Learned estimates of DFT results for materials that may not exist

When KFeAs [P4/nmm] is calculated with ML-r2SCAN+rVV10 shifted to the HSE06 gap, the photon energy hν at the 10 per micron onset of direct absorption is 1.81 eV.
When monoclinic Cu2B2Se3S [No. 5] is calculated with ML-r2SCAN+rVV10 shifted to the HSE06 gap, the photon energy hν at the 10 per micron onset of direct absorption is 3.48 eV.
We ran ML-r2SCAN+rVV10 shifted to the HSE06 gap on monoclinic Na4Sn3PbBr12 [No. 11] and found that its photon energy hν at the 10 per micron onset of direct absorption is 3.77 eV.
When rhombohedral CsScOS [No. 166] is calculated with ML-r2SCAN shifted to the HSE06 gap+SOC, the photon energy hν at the 10 per micron onset of direct absorption is 4.33 eV.
We ran ML-r2SCAN+rVV10 shifted to the HSE06 gap on monoclinic CsK2TlCl4 [No. 10] and found that its photon energy hν at the 10 per micron onset of direct absorption is 5.50 eV.
We ran ML-r2SCAN+rVV10 shifted to the HSE06 gap on TeS2O6 [R3] and found that its photon energy hν at the 10 per micron onset of direct absorption is 3.72 eV.
We ran ML-r2SCAN+rVV10 shifted to the HSE06 gap on monoclinic NaCrH2Cl8 [No. 12] and found that its photon energy hν at the 10 per micron onset of direct absorption is 1.85 eV.
We ran ML-r2SCAN shifted to the HSE06 gap on trigonal AcZnIO6 [No. 149] and found that its photon energy hν at the 10 per micron onset of direct absorption is 5.55 eV.